Surrogate-model predictions

We ran ML-predicted r²SCAN+rVV10 on tetragonal TaMoN(001) grown on cubic DyNiSb(100) (remark: this method failed a lab check: work of separation) and found that its work of separation is 1.97 J/m². We ran ML-predicted r²SCAN+rVV10 on trigonal IrGe₄(101̄1) grown on tetragonal ZnF₂(100) (remark: this method failed a lab check: work of separation) and found that its work of separation is 0.48 J/m². We ran ML-predicted r²SCAN+rVV10 on cubic Pd(100) grown on tetragonal ZnGeP₂(100) (remark: this method failed a lab check: work of separation) and found that its work of separation is 3.12 J/m². We ran ML-predicted r²SCAN+rVV10 on cubic BaF₂(110) grown on cubic Ca₃SnO(110) and found that its work of separation is 0.82 J/m². When orthorhombic PdSi(101) grown on orthorhombic P(010) is calculated with ML-predicted r²SCAN+rVV10 (remark: this method failed a lab check: work of separation), the work of separation is 0.95 J/m². When I4/mmm MoSi2(001) on Pbam Ca2SnO4(101) is calculated with ML-predicted r²SCAN+rVV10 (remark: this method failed a lab check: work of separation), the work of separation is 1.67 J/m². We ran ML-predicted r²SCAN+rVV10 on rhombohedral NiS(022̄1) grown on cubic V₃Ge(110) and found that its work of separation is 4.39 J/m². We ran ML-predicted r²SCAN+rVV10 on cubic AlSb(110) grown on cubic ZnRh₂O₄(110) and found that its work of separation is 2.88 J/m². We ran ML-predicted r²SCAN+rVV10 on tetragonal SnO(001) grown on cubic AlP(100) and found that its work of separation is 0.74 J/m². We ran ML-predicted r²SCAN+rVV10 on P-6m2 WN(10-10) on P63/mmc InGaO3(11-20) (remark: this method failed a lab check: work of separation) and found that its work of separation is 1.43 J/m². When Fm-3m Ag(110) on Im-3m Fe(111) is calculated with ML-predicted r²SCAN+rVV10, the work of separation is 2.52 J/m². When I4/mcm Zr2Ni(211) on Pm-3m VRh3(100) is calculated with ML-predicted r²SCAN+rVV10, the work of separation is 4.92 J/m². When cubic NbO(100) grown on cubic BaNbO₃(100) is calculated with ML-predicted r²SCAN+rVV10, the work of separation is 4.43 J/m². We ran ML-predicted r²SCAN+rVV10 on tetragonal CuAl₂(211) grown on hexagonal V₂AlC(0001) and found that its work of separation is 4.09 J/m². When orthorhombic RuB₂(001) grown on cubic YPt₃(100) is calculated with ML-predicted r²SCAN+rVV10, the work of separation is 4.64 J/m². We ran ML-predicted r²SCAN+rVV10 on Os(0001) on LaInO3(100) (orthorhombic perovskite structure) (remark: this method failed a lab check: a work of adhesion's change between two substrates) and found that its work of separation is 2.03 J/m². When cubic ZrN(100) grown on monoclinic LuNbO₄(010) is calculated with ML-predicted r²SCAN+rVV10 (remark: this method failed a lab check: work of separation), the work of separation is 1.19 J/m². We ran ML-predicted r²SCAN+rVV10 on Pnma MoGe2(100) on Pm-3m Ti3AlC(110) and found that its work of separation is 4.54 J/m². We ran ML-predicted r²SCAN+rVV10 on orthorhombic Fe₃C(110) grown on hexagonal Ta₄AlC₃(0001) and found that its work of separation is 4.6 J/m². We ran ML-predicted r²SCAN+rVV10 on rhombohedral PtCoO₂(011̄2) grown on cubic CoCr₂O₄(110) (remark: this method failed a lab check: work of separation) and found that its work of separation is 1.64 J/m². We ran ML-predicted r²SCAN+rVV10 on hexagonal Er(0001) grown on cubic Ti₃InN(100) and found that its work of separation is 2.96 J/m². When tetragonal ZnCN₂(110) grown on cubic SrCl₂(110) is calculated with ML-predicted r²SCAN+rVV10, the work of separation is 0.59 J/m². We ran ML-predicted r²SCAN+rVV10 on cubic SrHg(100) grown on cubic ZrO₂(110) (remark: this method failed a lab check: work of separation) and found that its work of separation is 1.21 J/m². When cubic CoGa(111) grown on cubic Ti₃InN(111) is calculated with ML-predicted r²SCAN+rVV10, the work of separation is 4.41 J/m². When tetragonal Ba₃SiO₅(110) grown on hexagonal YCuO₂(101̄0) is calculated with ML-predicted r²SCAN+rVV10, the work of separation is 0.99 J/m². When Pm-3m YAg(110) on P-31c Ti3O(10-11) is calculated with ML-predicted r²SCAN+rVV10, the work of separation is 2.72 J/m². When cubic YNi₂(110) grown on cubic Pd(100) is calculated with ML-predicted r²SCAN+rVV10, the work of separation is 4.37 J/m². We ran ML-predicted r²SCAN+rVV10 on I4/mcm Ta2B(001) on I4/mcm W2B(001) and found that its work of separation is 7.78 J/m². When hexagonal TaGe₂(0001) grown on tetragonal Ba₂Nb₅O₉(001) is calculated with ML-predicted r²SCAN+rVV10, the work of separation is 1.64 J/m². We ran ML-predicted r²SCAN+rVV10 on cubic ScNi₂(111) grown on rhombohedral MgPSe₃(0001) (remark: this method failed a lab check: work of separation) and found that its work of separation is 2.54 J/m². When hexagonal MoC(101̄0) grown on rhombohedral RbHoS₂(112̄0) is calculated with ML-predicted r²SCAN+rVV10 (remark: this method failed a lab check: work of separation), the work of separation is 0.93 J/m². We ran ML-predicted r²SCAN+rVV10 on CuZn(110) on Ti-ended Ti3SiC2(0001) (312 MAX structure) (remark: this method has passed no lab check, and failed one on pairs that react) and found that its work of separation is 3.87 J/m².